compound; symmetry; case; theory; remark; result
Co₂MnGe(111)/SrAgP(0001) stack; -; -; ML-r²SCAN+rVV10 with HSE06 band edges; this method failed a lab check; Schottky barrier Φ_n 0.82 eV
Ag₂MgGeTeSe₃; Cm; -; ML-r²SCAN+rVV10; -; effective mass of electrons 0.118 m_0
ZrGa2SiO7; R-3m; (10-11) surface, from the bulk band edges; ML-r2SCAN; -; VBM depth below vacuum 7.81 eV
LiAgIn2S4; I-4; -; ML-r2SCAN; -; predicted E_gap 1.62 eV